Estimates, from a fitted model

# ML-estimated linear thermal expansion coefficient [10⁻⁶/K]; ML-estimated formation enthalpy [eV per atom]; ML-estimated room-temperature thermal conductivity [W/(m K)]
Y2.96Sr0.04GaO6 (yttrium strontium gallium oxide) | 10.3 -3.54 4.06
In2Mo3O12 | 11.7 -1.93 3.58
Cu11Nb6S26 (copper niobium sulfide) | 13.7 -0.70 3.74
Sr3Fe2Ge3O12 | 7.8 -2.40 4.05
SrLiRhF6 | 18.1 -2.91 1.73
intermetallic Mg0.23Zn0.77 | 24.6 -0.09 52
BaNb6O16 (barium niobium oxide) | 7.4 -2.94 1.78
Al6Si2O (P-62m) | 12.2 -0.51 21.8
intermetallic TiOs0.99Fe0.01 | 6.6 -0.70 74
Zr0.96Ti0.04H2 (zirconium titanium hydride) | 9.3 -0.57 23.4
Ge0.7Si0.3O2 | 7.8 -2.31 8.9
intermetallic Pd0.99Ir0.01 | 12.0 -0.01 67
Ba4TeO7 (F-43m) | 13.2 -2.65 1.45
Gd2Zr2Ni2W2O15 | 7.3 -2.84 2.16
intermetallic Pd0.49Ta0.51 | 8.4 -0.34 37.2
CaHfNC | 9.1 -1.18 13.1